{"formula": "Al4B3AsO13", "sg": "No. 216", "xc": "ML-DD-r2SCANH", "energy by which the lowest direct gap exceeds the band gap with the DD-r2SCANH functional [eV]": 0.016}
{"formula": "Sr2Te3O8", "sg": "No. 15", "xc": "ML-DFT-r2SCAN", "largest gap in the phonon spectrum [1/cm]": 52}
{"formula": "rhombohedral Bi(01-12) on top of cubic ScPdSb(110), coincidence cell 2", "xc": "ML-r2SCAN+rVV10 with HSE06 band edges", "remark": "this method failed a lab check", "p-type SBH [eV]": -0.08}
{"formula": "RbHf2NbP4", "sg": "No. 186", "xc": "ML-DFT-r2SCAN", "ρ [g/cm^3]": 6.49}
{"formula": "Sn2As5", "sg": "No. 12", "case": "at 300 K", "xc": "ML-DFT-r2SCAN", "100 × τ_4ph⁻¹/τ_total⁻¹ for heat-carrying modes": 11.0}
{"formula": "CuPd(110) on top of Mo-terminated SrMoO3(001)", "xc": "ML-r2SCAN+rVV10", "film–substrate separation [Å]": 2.30}
{"formula": "SiSF2", "sg": "C2221", "xc": "ML-r2SCAN+rVV10", "elastic constant C33 [GPa]": 29}
{"formula": "Ta4NbZn6Fe", "sg": "P-6m2", "xc": "ML-DFT-r2SCAN", "magnetisation μ0M [T]": 0.005}
{"formula": "Ti4Ga2C3", "sg": "No. 166", "xc": "ML-DFT-r2SCAN", "optical absorption per unit volume of a small spherical particle in water between 400 and 700 nm [μm²/μm³]": 12.9}
{"formula": "LaRh3/InAlAs2(001)", "xc": "ML-r2SCAN with HSE06 band edges", "remark": "this method failed a lab check", "p-type SBH [eV]": 0.97}
{"formula": "ordered Hg0.5Mg0.5S", "sg": "No. 115", "xc": "ML-DFT-r2SCAN", "band gap pressure coefficient [meV/GPa]": 43}
{"formula": "ordered Na0.5RbLi0.5O", "sg": "No. 58", "xc": "ML-r2SCAN+rVV10", "splitting of the top two valence bands [eV]": 0.002}
{"formula": "ordered Mg0.75Cd0.25Se", "sg": "No. 31", "case": "at 300 K", "xc": "ML-r2SCAN+rVV10", "50% quantile of the κL-weighted phonon frequency distribution [1/cm]": 32.9}
{"formula": "HTa3O8", "sg": "No. 14", "xc": "ML-DFT-r2SCAN", "splitting between the lowest and second-lowest conduction bands [eV]": 0.03}
{"formula": "La6In2Fe10Ni3", "sg": "No. 25", "xc": "ML-DFT-r2SCAN", "optical absorption per unit volume of a small spherical particle in water between 400 and 700 nm [μm²/μm³]": 15.3}
{"formula": "Ba3Ra9Pd8O28", "sg": "No. 150", "xc": "ML-r2SCAN+U shifted to the HSE06 gap", "refractive index in the long-wavelength limit": 2.22}
{"formula": "Ca2W3O8", "sg": "No. 2", "case": "at 300 K", "xc": "ML-r2SCAN+U", "50% quantile of the κL-weighted phonon frequency distribution [1/cm]": 57.1}
{"formula": "rhombohedral Sr3P2O8(0001)/orthorhombic CsPbBr3(010) junction", "xc": "ML-r2SCAN+rVV10", "minimum interfacial distance [Å]": 2.45}
{"formula": "In(101) on top of diamond-type C(111)", "xc": "ML-r2SCAN+rVV10", "remark": "this method failed a lab check", "contact angle (CA) [deg]": 80}
{"formula": "CaSc2Cu3", "sg": "No. 1", "xc": "ML-DFT-r2SCAN", "maximum plasma energy ħω_p [eV]": 3.52}
{"formula": "Y2Ta6Mn11Fe", "sg": "P4/mmm", "xc": "ML-DFT-r2SCAN", "−ε1/ε2 at 633 nm": 0.00}
{"formula": "LiGaNb2O7", "sg": "C2", "xc": "ML-r2SCAN shifted to the HSE06 gap", "Abbe number Vd": 29.0}
{"formula": "Hf2Ti3Ir", "sg": "No. 194", "xc": "ML-DFT-r2SCAN", "plasma frequency along the direction where it is lowest [eV]": 2.13}
{"formula": "Ca2MgGa7Ni10Ir6", "sg": "P4/nmm", "xc": "ML-DFT-r2SCAN", "optical absorption per unit volume of a small spherical particle in water between 700 and 1350 nm [μm²/μm³]": 4.37}